In place of calculations or measurements, all entries below give a machine-learned model's estimate of what the named method would yield. Some random noise has been added.

For the Ta(110)/C-ended Ti3AlC(111) (antiperovskite type) junction incorporating 1.4e15 atoms/cm² of fluorine (remark: not checked against measurements), ML-r2SCAN gives the work of adhesion (energy per area to part the interface into relaxed surfaces, leaving the impurity where the energy is lower) as 1.18 J/m^2.
At the ML-HSE06 level, the interstitial binding energy (relative to the existing neutral cluster and a distant neutral interstitial, positive if bound) for an interstitial hafnium atom bound to the Bi2V cluster in diamond cubic Si (Fd-3m) is about 2.4 eV.
Q: What is the ML-HSE06 pairing energy (neutral pair from neutral constituents, energy released on pairing) for interstitial N next to interstitial Ni in diamond cubic Si (Fd-3m)? A: 1.5 eV.
[ML-r2SCAN+rVV10] The relaxed interfacial work of separation for a film of Nb(110) on Ta2C(01-11) (anti-CdI2 type) with a sheet density of 1.4e15 manganese atoms per cm² at the interface (remark: this method has passed no lab check, and failed one on pairs that react) is 5.18 J/m^2.
The value we adopt for the ML-r2SCAN minimum segregation energy (interface minus semiconductor interior, at the most favourable site) of Hf5Ge3 (Mn5Si3 type) on Si(001) with a single hafnium interstitial at the interface (remark: an idealized interface) is -3.3 eV.
[ML-HSE06] The binding energy (positive if they attract) (between neutral defects) for Nb on Ca's site next to interstitial Ag in CaF2 (Fm-3m) is 0.04 eV.
For an interface holding 5.2e14 carbon atoms per square centimetre between Ru(0001) and MoO3(100) (molybdite type) (remark: this method failed a lab check: a work of adhesion's change between two substrates), the relaxed interfacial work of separation at the ML-r2SCAN+rVV10 level of theory is about 0.75 J/m^2.
For Mn on Ge's site next to Ta on Ge's site in diamond-cubic Ge (Fd-3m), ML-HSE06 gives the binding energy E_b (positive if bound) for neutral defects as 2.3 eV.
If you need the relaxed work of separation for In(101) in contact with LiF(110) (rock salt type) across an interface containing 3.0 atoms/nm² of fluorine (remark: this method failed a lab check: a work of adhesion's change between two substrates), ML-r2SCAN+rVV10 gives 0.69 J/m^2.
With ML-HSE06, the complex binding energy for neutral pair from neutral constituents (energy cost of separating the pair) for Pt on Ge's site next to Ta on Ge's site in zinc-blende SiGe (F-43m, an ordered alloy) is 1.5 eV.
Method: ML-HSE06; property: binding energy (isolated defects minus complex) for neutral defects; structure: Cl(O)–Se(O) in B1 MgO; value: about 0.14 eV.
Question: For a nearest-neighbor Ba$_\text{Si}$–B$_\text{i}$ pair in zinc-blende SiGe (chemically ordered alloy), what is the E$_{bind}$ (neutral pair from neutral constituents, positive if bound) in ML-HSE06? Answer: 2.5 eV.
For the binding energy of the complex (neutral pair from neutral constituents, positive if bound) of the W_Ge-Zn_i associate in zinc-blende Si0.5Ge0.5 (modeled as an ordered alloy), ML-HSE06 yields 1.73 eV.
Within the ML-HSE06 approximation, the binding energy E_b (positive means attraction) for neutral defects for the Ni–Pd complex (NiTi–PdTi) in rutile (titanium dioxide) takes the value 0.5 eV.
Going by ML-r2SCAN+rVV10, the relaxed separation work for NiAl(110)/Ti2N(110) (anti-rutile type) with chromium impurities at 4.8e14 cm⁻² between film and substrate (remark: this method has passed no lab check, and failed one on pairs that react) should be about 3.81 J/m^2.
The ML-r2SCAN functional places the relaxed interfacial work of separation for the In(101)/TaN-ended Ta2N(-12-11) (ε-Fe2N type) junction incorporating chlorine at 8.8 atoms per nm² (remark: not checked against measurements) at 0.03 J/m^2.
